1. TlH<sub>2</sub>AsO<sub>3</sub> (space group P2<sub>1</sub>/m): ML-r²SCAN high-frequency dielectric constant 3.4
2. Ba<sub>2</sub>LaPuO<sub>6</sub> (space group P2<sub>1</sub>/c): ML-r2SCAN and HSE06 high-frequency dielectric constant 4.1
3. dithallium tritelluride (Tl<sub>2</sub>Te<sub>3</sub>) (space group C2/c): ML-r2SCAN and r2SCAN+rVV10 high-frequency dielectric constant 18
4. lanthanum borate (LaBO<sub>3</sub>) (space group Imma): ML-PBE0 high-frequency dielectric constant 3.4
5. calcium thiosilicate (Ca<sub>2</sub>SiS<sub>4</sub>) (space group P2<sub>1</sub>/m): ML-r2SCAN and r2SCAN+rVV10 high-frequency dielectric constant 4.7
6. MgZn<sub>8</sub>As<sub>4</sub>Se<sub>9</sub> (space group P2<sub>1</sub>): ML-r2SCAN and r2SCAN+rVV10 high-frequency dielectric constant 7.4
7. BiB3O6 (space group Pna21): ML-r²SCAN ε<sub>∞</sub> (r2SCAN) 3.9
8. K2NaScBi2 (space group Ibam): ML-r²SCAN ε<sub>∞</sub> (r2SCAN) 6.9
9. Sr<sub>2</sub>SnSeO<sub>3</sub> (space group Ama2): ML-r2SCAN and r2SCAN+rVV10 high-frequency dielectric constant 4.3
10. Bi<sub>3</sub>OS<sub>2</sub>I<sub>3</sub> (space group C222): ML-HSE06 high-frequency dielectric constant 7.8
11. Ho<sub>3</sub>VO<sub>7</sub> (space group P-1): ML-r²SCAN ε<sub>∞</sub> (r2SCAN) 4.4
12. Y<sub>3</sub>BiO<sub>6</sub> (space group R-3m): ML-r²SCAN high-frequency dielectric constant 4.7
13. Sr<sub>3</sub>ErRhO<sub>6</sub> (space group R-3c): ML-r²SCAN high-frequency dielectric constant 4.4
14. Ba<sub>5</sub>Gd<sub>8</sub>Ni<sub>4</sub>O<sub>21</sub> (space group I4/m): ML-r2SCAN and HSE06 high-frequency dielectric constant 4.3
15. Sr<sub>3</sub>MoN<sub>4</sub> (space group Fmm2): ML-r²SCAN ε<sub>∞</sub> (r2SCAN) 5.3
16. CsRbPb<sub>2</sub> (space group I4<sub>1</sub>/acd): ML-r²SCAN high-frequency dielectric constant 10
17. Cr<sub>4</sub>In<sub>3</sub>Fe<sub>8</sub>Ag<sub>3</sub>Te<sub>8</sub>Se<sub>16</sub> (space group F-43m): ML-HSE06 high-frequency dielectric constant 10
18. barium yttrium tantalate (Ba<sub>2</sub>YTaO<sub>6</sub>) (space group I4/m): ML-HSE06 high-frequency dielectric constant 4.0
19. Mg2SiO4 (space group Cmc21): ML-r²SCAN high-frequency dielectric constant 3.1
20. FeCoH<sub>6</sub> (space group P2<sub>1</sub>): ML-HSE06 high-frequency dielectric constant 7.5
21. KVWO<sub>6</sub> (space group Cc): ML-r²SCAN ε<sub>∞</sub> (r2SCAN) 4.6
22. SiPO (space group P21/c): ML-r²SCAN ε<sub>∞</sub> (r2SCAN) 4.9
23. LaErAu<sub>6</sub>O<sub>12</sub> (space group I4<sub>1</sub>/a): ML-HSE06, on the structure from r2SCAN ε<sub>∞</sub> (HSE06) 5.8
24. MgV<sub>3</sub>O<sub>7</sub> (space group Pnma): ML-r2SCAN+U and HSE06 high-frequency dielectric constant 3.6